F-43m GaAs(110) on P63/mmc NiSb(0001), fit 2 by ML-r²SCAN+rVV10 (remark: this method failed a lab check) => W_sep 2.06 J/m²
amorphous La55Te45 oxide by ML-r²SCAN with HSE06's shift (remark: a learned potential made the glass; this method failed a lab check) => predicted band gap energy by the Tauc method 3.81 eV
Cu2InTe2S [Cc] by ML-r²SCAN+rVV10 => bare plasma frequency ωpl 2.64 eV
CsMoO3 [Pm-3m], (100) facet by ML-r²SCAN+rVV10 => γ_surf 0.78 J/m²